Estimated by a model fitted to DFT

Compound & Functional & Remark & Interfacial work of separation [J m-2] \\
\hline
tetragonal NbAs(101) with a cubic NiSi$_2$(111) overlayer & ML-predicted r²SCAN+rVV10 & - & 2.41 \\
cubic TbZn(100) with a hexagonal Cr$_2$AlC(0001) overlayer & ML-predicted r²SCAN+rVV10 & - & 4.01 \\
trigonal CaMg$_2$As$_2$(0001) with a hexagonal Y$_5$Ge$_3$(0001) overlayer & ML-predicted r²SCAN+rVV10 & this method failed a lab check: work of separation & 1.55 \\
tetragonal TaRu(110) with a tetragonal NbGa$_3$(112) overlayer & ML-predicted r²SCAN+rVV10 & - & 4.19 \\
cubic YPt$_3$(110) with a cubic FeNi$_3$(100) overlayer & ML-predicted r²SCAN+rVV10 & - & 4.2 \\
Fm-3m LiCl(100) on P-43m Cu3VS4(100) & ML-predicted r²SCAN+rVV10 & - & 0.45 \\
cubic LiGa(111) with a cubic Ca(110) overlayer & ML-predicted r²SCAN+rVV10 & - & 1.28 \\
Pm-3m TaIr3(111) on I4/mmm Gd2BiO2(001) & ML-predicted r²SCAN+rVV10 & - & 3.4 \\
tetragonal In(110) with a cubic PdCu$_3$(110) overlayer & ML-predicted r²SCAN+rVV10 & - & 2.7 \\
cubic K$_2$S(110) with a rhombohedral TlBiS$_2$(0001) overlayer & ML-predicted r²SCAN+rVV10 & - & 0.4 \\
cubic ErAs(100) with a cubic Pt(110) overlayer & ML-predicted r²SCAN+rVV10 & - & 3.38 \\
orthorhombic PrScO$_3$(001) with a cubic Cu$_3$NbSe$_4$(110) overlayer & ML-predicted r²SCAN+rVV10 & - & 1.07 \\